These calculated values have been blurred a little, so none is exact

approximate HSE06 hybrid DFT predicts that the complex formed by an Al dopant on a Ti site and an Y dopant on a Ti site in anatase (TiO2) (remark: the host may rearrange around Al_Ti–Y_Ti(+1); a lower state of Al_Ti–Y_Ti(+1) may be missing; the host may rearrange around Y_Ti(+1)) has a binding energy (positive if they attract) (Al_Ti(0) + Y_Ti(+1) → Al_Ti–Y_Ti(+1)) of 1.12 eV.

approximate HSE06 hybrid DFT gives the complex formed by a N dopant on a C site and a Si vacancy defect in 3C-SiC (space group F-43m) a transition level above valence band (+1/0) of -0.34 eV.

approximate HSE06 hybrid DFT gives N on O's site next to Zn on Ga's site in β-Ga2O3 (space group C2/m) a transition level above valence band (0/-1) of 2.03 eV.

approximate HSE06 hybrid DFT predicts that La on Hf's site next to Sc on Hf's site in monoclinic HfO2 (space group P21/c) (remark: the host may rearrange around La_Hf–Sc_Hf(0)) has a binding energy (positive if they attract) (between neutral defects) of 0.71 eV.

approximate HSE06 hybrid DFT gives the complex formed by a Hf dopant on an Y site and a N dopant on an O site in cubic Y2O3 a transition level below conduction band (+3/+1) of 3.98 eV.

approximate HSE06 hybrid DFT gives the complex formed by Ga at a substitutional site and Se at a substitutional site in Si-I a binding energy (positive if they attract) (Ga_Si(-1) + Se_Si(+1) → Ga_Si–Se_Si(0)) of 1.2 eV.

approximate r2SCAN meta-GGA predicts that Pd migration by the interstitial mechanism in YF3 (space group Pnma) (orthorhombic, charge +2, unpaired electrons: 2) (remark: If the spin changes on the way, to 0 unpaired electrons, the barrier in HSE06 could be as low as 1.63 eV) has a migration barrier (along [0 1 0]) of 1.77 eV.

approximate HSE06 hybrid DFT predicts that the complex formed by a Mg dopant on an Al site and a N dopant on an O site in corundum (Al2O3) has a binding energy (positive if they attract) (Mg_Al(-1) + N_O(+3) → Mg_Al–N_O(+2)) of 1.44 eV.

approximate HSE06 hybrid DFT predicts that the complex formed by a Cu dopant on a Ga site and a Si dopant on an As site in ZB GaAs (remark: Cu_Ga–Si_As can rearrange into a lower defect) has a binding energy (positive if they attract) (Cu_Ga(-1) + Si_As(-1) → Cu_Ga–Si_As(-2)) of -0.24 eV.

approximate r2SCAN meta-GGA predicts that diffusion of interstitial Ta in aluminum arsenide (AlAs) (space group F-43m) (zinc-blende, charge state 0, unpaired electrons: 1) (remark: The search reached its limit of time before it had tried every likely hop, so a lower path is likelier than usual; If the spin changes on the way, to 3 unpaired electrons, the barrier in r2SCAN could be as low as 2.01 eV) has a migration barrier (in all three dimensions) of 1.72 eV.

approximate r2SCAN meta-GGA predicts that diffusion of interstitial Br in GeO2 (space group P4_2/mnm) (rutile, charge state -1) has a migration barrier (in all three dimensions) of 0.95 eV.

approximate HSE06 hybrid DFT gives the complex formed by Zn on the Ga site and a Ga vacancy defect in indium gallium zinc oxide (InGaZnO4) (space group P2/m) (alloy with ordered site occupancy) (remark: the host may rearrange around Zn_Ga–v_Ga(-1); the host may rearrange around v_Ga(0); v_Ga can rearrange into a lower defect) a binding energy (positive if they attract) (Zn_Ga(-1) + v_Ga(0) → Zn_Ga–v_Ga(-1)) of 0.32 eV.

approximate r2SCAN meta-GGA gives diffusion of interstitial Ni in ordered In0.5Ga0.5As (space group P-4m2) (ordered zinc-blende, charge state 0) a migration barrier (in all three dimensions) of 0.42 eV.

approximate r2SCAN meta-GGA predicts that diffusion of interstitial N in C (space group Fd-3m) (diamond-cubic, charge state 0, unpaired electrons: 1) has a migration barrier (in all three dimensions) of 1.72 eV.

approximate r2SCAN meta-GGA predicts that diffusion of interstitial Mo in BAs (space group F-43m) (zinc-blende, charge state +1, unpaired electrons: 1) (remark: If the spin changes on the way, to 3 unpaired electrons, the barrier in r2SCAN could be as low as 3.10 eV; If the spin changes on the way, to 3 unpaired electrons, the barrier in HSE06 could be as low as 3.05 eV) has a migration barrier (in all three dimensions) of 3.57 eV.

approximate HSE06 hybrid DFT predicts that the complex formed by a Ca dopant on a Zr site and a Ca dopant on a Zr site in monoclinic ZrO2 (space group P2_1/c) (remark: the host may rearrange around Ca_Zr–Ca_Zr(-1); the host may rearrange around Ca_Zr–Ca_Zr(-2)) has a transition level above valence band (-1/-2) of 1.2 eV.